The following values are all machine-learning estimates of the named functional's results, rather than calculations or measurements. Some random noise has been added.

Density functional theory with surrogate HSE06 puts the pair binding energy for the first-neighbour pair formed by Mg at a site normally held by Ge and a single Mn interstitial in SiGe, ordered as zinc blende (the real alloy is random) (remark: all defects neutral) at 1.9 eV.
For the Br-on-Si substitution next to Fe on the Ge sublattice in SiGe, ordered as zinc blende (the real alloy is random), we find the surrogate HSE06 binding energy (neutral pair relative to its separate neutral parts, positive if bound) to be about 2.1 eV.
With exchange and correlation described by surrogate HSE06, the pair stabilization energy (energy saved by combining two neutral defects into a neutral complex) for the nearest-neighbour pair of the Zr-on-Ge substitution and substitutional Ni in germanium is 1.3 eV.
Applied to the nearest-neighbour configuration of a single Ca atom replacing Si and substitutional Ru on the Si site in SiGe, ordered as zinc blende (the real alloy is random) (remark: all defects neutral), surrogate HSE06 gives the pairwise binding energy as about 1.0 eV.
For SiGe, ordered as zinc blende (the real alloy is random) with one Cu atom in place of a host Si atom sitting right next to O substituting for Ge, the binding energy (energy released when two neutral defects form a neutral pair) expected from surrogate HSE06 is 1.93 eV.
The surrogate HSE06 result for the neutral-interstitial binding energy of the defect in Si (Fd-3m) made by adding an interstitial Fe atom to the As4V complex is about 1.79 eV.
With exchange and correlation described by surrogate HSE06, the neutral complex binding energy for a defect pair in SiGe, ordered as zinc blende (the real alloy is random) with S occupying one Ge site next to the Cr_Ge substitutional defect is 1.5 eV.
Estimated defect-pair binding energy for SiGe containing the B-on-Ge substitution and the Al-on-Ge substitution as nearest neighbours (remark: all defects neutral) (surrogate HSE06): 0.4 eV.
Using surrogate HSE06, we find that the pair binding energy (neutral charge states, negative if unbound) for substitutional Cu on the Ge site adjacent to P substituting for Ge in germanium is 1.66 eV.
Note that the surrogate HSE06 binding energy (cost of moving the two defects far apart, all species neutral) for the first-neighbour pair formed by the In_Ge substitutional defect and an extra Li atom between lattice sites in SiGe, ordered as zinc blende (the real alloy is random) is 1.3 eV.
In surrogate HSE06, the complex binding energy (sum of the two neutral formation energies minus that of the neutral pair) associated with the N interstitial in the first coordination shell of the Zr interstitial in Ge is 2.87 eV.
